Every entry in this file is a machine-learned estimate of what the listed functional would return, not a calculated or measured result. Some random noise has been added.

Evaluating the minimum segregation energy (interface minus semiconductor interior, at the most favourable site) for Bi on the Si sublattice at the Si(111) face beneath a layer of ScNi2Ga (relaxed from COD 1523490) (remark: an idealized interface) with ML-estimated r2SCAN gives about -1.0 eV.
In the case of an extra Na atom between lattice sites at the interface between amorphous Zr0.9Y0.1O1.95 and Si(001) (remark: an idealized interface; a learned potential made the glass), the interfacial segregation energy (energy at the preferred interface site, taking the semiconductor interior as zero) from ML-estimated r2SCAN is about -2.7 eV.
Q: What is the ML-estimated r2SCAN interface segregation energy (referenced to the dopant inside the semiconductor, negative if the best interface site attracts it) for the B interstitial where TaB meets Si(110) (remark: an idealized interface)? A: -3.2 eV.
For the segregation energy of Sn on Si(001) with an extra Nb atom between lattice sites at the interface (remark: an idealized interface), ML-estimated r2SCAN yields about -0.8 eV.
The ML-estimated r2SCAN result for the interface segregation energy (referenced to the dopant inside the semiconductor, negative if the best interface site attracts it) of the Pt_i defect at the junction of La4Rh3 and Si(111) (remark: an idealized interface) is -2.12 eV.
The ML-estimated r2SCAN functional places the segregation energy (final minus initial energy as the dopant leaves the semiconductor interior for the best interface site) for the P-on-Si substitution at the interface between LaB6 and Si(111) (remark: an idealized interface) at about -0.7 eV.
For a system consisting of the Nb_i defect in the interfacial region of amorphous TaYO4/Si(001) (remark: an idealized interface; a learned potential made the glass), the ML-estimated r2SCAN best-site segregation energy is 0.2 eV.
Modelling a substitutional C atom at the junction of Pt and Si(110) (remark: an idealized interface) with ML-estimated r2SCAN, one finds that the bulk-to-interface transfer energy (dopant energy at the best interface site minus that in the semiconductor) is -1.2 eV.
Method: ML-estimated r2SCAN; property: segregation energy per dopant atom; structure: B substituting for Si at the plane of contact between Al and Si(111) (remark: an idealized interface); value: -0.8 eV.
As for the F interstitial sitting between the La film and the Si(110) surface (remark: an idealized interface), the interface segregation energy with ML-estimated r2SCAN comes out at -3.1 eV.
